Estimates, from a fitted model

Columns: ML-estimated room-temperature thermal conductivity [W/(cm K)]; ML-estimated bulk modulus B [gigapascals]
Mn2BaSiO6 = 0.0220 100
BeZn4Ga6Te12S2 = 0.0275 44
CuCo0.7Sn1.3S4 = 0.0127 72
Au2S3 = 0.0308 30
CdCl (space group F-43m) = 0.0139 24
Pd2Pt = 0.68 230
Zn0.98Be0.02Se = 0.094 65
cubic Ag7SbSe6 (space group P2_13, cubic) = 0.00245 42